## Cu5Au5Rh2 (C2/m)
ML-r2SCAN results
interband ε2 (1.25 eV): 35.6

## Au2InTi (P4/nmm, No. 129)
ML-r2SCAN results
absorption of a small sphere in water (400 to 700 nm): 13.9 μm²/μm³

## ZrO2(001) (baddeleyite structure)–Na(110) interface
ML-r2SCAN+rVV10 results
spacing: 1.57 Å

## Ca2Hf5N2Pd2 (P-62m, No. 189)
ML-r2SCAN results
highest plasma frequency: 3.38 eV

## Ag3La2NpO9Zr (C2, No. 5)
ML-r2SCAN results
r2SCAN gap without the coupling: 1.08 eV

## Ca9MgNi3O22W3 (I4/m, No. 87)
ML-r2SCAN shifted to the HSE06 gap results
birefringence at long wavelengths: 0.0165

## ScZr3F15 (R-3c)
ML-HSE06 results
estimated band gap with spin-orbit coupling: 8.03 eV

## CrRbTe2 (R-3m, No. 166)
ML-r2SCAN results
vibrational free energy (1000 K): -489 meV/atom

## Co7Tb3Ti2 (R-3m, No. 166)
ML-r2SCAN results
remark: 4f moments left out
size of the spin polarisation at Fermi level: 5.7 %

## BrLuO (P4/nmm, No. 129)
ML-r2SCAN+rVV10 results
vibrational free energy (1000 K): -356 meV/atom

## NiCuInF7 (C2/c)
ML-r2SCAN results
isochoric specific heat at 298 K: 0.571 J/(g K)

## BeHg3Se4 (P-43m, No. 215), Hg-on-Be antisite defect, at the chemical potential limit most favorable to the defect
ML-r2SCAN+rVV10 with HSE06 band edges results
remark: further charges may be stable
formation energy with Fermi level at valence band top (charge +2): 0.39 eV